Surrogate-model predictions for known or invented materials:

[ML-r2SCAN+rVV10 with HSE06 band edges] P6_3/mmc Nb4AlC3(0001)/I-42d AgGaSe2(103) stack, lattice match 2 (remark: this method failed a lab check): electron barrier = 0.3 eV
[ML-r2SCAN+rVV10 with HSE06 band edges] P-6m2 MoP(10-10)/P4_2/mnm MnF2(100) stack (remark: this method failed a lab check): electron barrier = 2.8 eV
[ML-r2SCAN+rVV10 with HSE06 band edges] Fm-3m Ni(110)/R-3 MgTiO3(0001) stack (remark: this method failed a lab check): electron barrier = 1.1 eV
[ML-r2SCAN+rVV10 with HSE06 band edges] P6_3/mmc AuSn(0001)/P3_121 GeO2(10-10) stack (remark: this method failed a lab check): electron barrier = 1.9 eV
[ML-r2SCAN+rVV10 with HSE06 band edges] P-6m2 MoP(10-10)/I4_1/amd TiO2(101) stack (remark: this method failed a lab check): electron barrier = 0.2 eV
[ML-r2SCAN+rVV10 with HSE06 band edges] Fm-3m TiC(100)/P6_3/m Si3N4(10-10) stack (remark: this method failed a lab check): electron barrier = 3.9 eV
[ML-r2SCAN+rVV10 with HSE06 band edges] Pnma PtSi(100)/Fm-3m SrS(100) stack (remark: this method failed a lab check): electron barrier = 1.2 eV
[ML-r2SCAN+rVV10 with HSE06 band edges] Pm-3n Mo3Si(100)/F-43m SiGe(110) stack (remark: this method failed a lab check): electron barrier = 0.8 eV
[ML-r2SCAN+rVV10 with HSE06 band edges] Pm-3m YB6(110)/Pmc2_1 AlInN2(100) [wurtzite (11-20)] stack, lattice match 2 (remark: this method failed a lab check): electron barrier = 0.4 eV
[ML-r2SCAN+rVV10 with HSE06 band edges] P4/mmm TiAlN2(110) [rock salt (100)] on R-3m AgScO2(0001) (remark: this method failed a lab check): electron barrier = 2.0 eV
[ML-r2SCAN+rVV10 with HSE06 band edges] P4/nmm ZrS(001)/P4/mbm RbAlF4(001) stack (remark: this method failed a lab check): electron barrier = 5.2 eV
[ML-r2SCAN+rVV10 with HSE06 band edges] P63/mmc Hf2S(0001) on Pbcm CaNb2O4(011) (remark: this method failed a lab check): electron barrier = 1.5 eV
[ML-r2SCAN+rVV10 with HSE06 band edges] Fm-3m Cu(100) on P42/mnm SnO2(100) (remark: this method failed a lab check): electron barrier = -0.2 eV
[ML-r2SCAN+rVV10 with HSE06 band edges] Pnma Ir2Si(010)/Pm-3m RbCaF3(100) stack (remark: this method failed a lab check): electron barrier = 3.8 eV
[ML-r2SCAN+rVV10 with HSE06 band edges] I-4 Zr3Te(100)/Fm-3m MnO(100) stack (remark: this method failed a lab check): electron barrier = 0.8 eV
[ML-r2SCAN+rVV10 with HSE06 band edges] P-3m1 Sc2C(01-11) on Pn-3m Ag2O(100), fit 3 (remark: this method failed a lab check): electron barrier = -0.1 eV
[ML-r2SCAN+rVV10 with HSE06 band edges] Fm-3m CoSi2(111)/I4_1/a BaWO4(112) stack (remark: this method failed a lab check): electron barrier = 1.6 eV
[ML-r2SCAN+rVV10 with HSE06 band edges] Fm-3m Au(100)/Fm-3m CaF2(111) stack (remark: this method failed a lab check): electron barrier = 4.4 eV
[ML-r2SCAN+rVV10 with HSE06 band edges] P6/mmm HfB2(11-20)/P4/nbm BaAl2Te4(100) stack (remark: this method failed a lab check): electron barrier = 0.6 eV
[ML-r2SCAN+rVV10 with HSE06 band edges] Fddd TiSi2(111)/P-3m1 BaMg2As2(0001) stack (remark: this method failed a lab check): electron barrier = 0.6 eV
[ML-r2SCAN+rVV10 with HSE06 band edges] I4/mcm Fe2B(001)/P3_121 GeO2(10-10) stack, lattice match 3 (remark: this method failed a lab check): electron barrier = 1.2 eV
[ML-r2SCAN+rVV10 with HSE06 band edges] Fm-3m Ag(100)/Fm-3m NaH(100) stack (remark: this method failed a lab check): electron barrier = 2.0 eV
[ML-r2SCAN+rVV10 with HSE06 band edges] I4/mmm NbGa3(001)/F-43m AlSb(110) stack (remark: this method failed a lab check): electron barrier = 0.9 eV
[ML-r2SCAN+rVV10 with HSE06 band edges] Fd-3m HfMo2(100)/F-43m InSb(100) stack (remark: this method failed a lab check): electron barrier = 0.0 eV